Estimates, from a fitted model

ML-estimated band gap [electronvolts]
Nb<sub>3</sub>CoO<sub>8</sub>: 2.15
NaH<sub>0.92</sub>F<sub>0.08</sub>: 5.70
Ba<sub>0.7</sub>Sr<sub>2.3</sub>Ti<sub>2</sub>O<sub>5</sub>F<sub>4</sub> [#139]: 3.50
K2Tl2Cl6: 2.71
Ba6Ga4B14S33: 3.31
AgYSnS<sub>4</sub>: 1.65
Tl<sub>0.08</sub>TePb<sub>0.92</sub>: 0.31
Rb2AgAsO2.8S1.2: 2.62